Surrogate-model predictions

Formula  Symmetry  Case  Method  Remark  Result
zinc-blende ZnSe  -  Ti on Zn's site next to a vacancy of Zn  surrogate HSE06  shallow levels aren't counted  transition level above valence band (+2/+1) 0.01 eV
monoclinic Ga2O3  -  complex of one Ga atom in an interstitial position and substitutional B on the Ga site at nearest-neighbour separation  ML-estimated HSE06  -  neutral-state association energy 1.97 eV
corundum (Al2O3)  -  Si_Al-C_i pair  ML-HSE06  shallow levels aren't counted  +2/+1 thermodynamic level (from VBM) 3.36 eV
crystalline InGaZnO4, with Ga and Zn ordered in rows  -  Ti at a Ga site beside Ag at a Ga site  ML-HSE06  -  binding energy (positive if they attract) (Ag_Ga(+1) + Ti_Ga(+1) → Ag_Ga–Ti_Ga(+2)) -0.13 eV
α-quartz SiO2  -  Sb_Si-K_i pair  ML-predicted HSE06  -  binding energy for Sb_Si(-1) + K_i(+1) → Sb_Si–K_i(0) 1.73 eV
monoclinic HfO2  -  W on Hf's site next to interstitial Ni  ML-estimated HSE06  shallow levels aren't counted  transition level below conduction band (0/-1) 1.04 eV
wurtzite ZnO  P63mc  Ge substituting for Zn and an interstitial Mn atom side by side  surrogate HSE06  -  E_B (neutral) 0.65 eV
In0.5Ga0.5As, with In and Ga in alternate (001) planes (the real alloy is mostly random)  -  mobile interstitial Fe in charge state 0  ML-estimated r2SCAN  -  long-range migration barrier 0.34 eV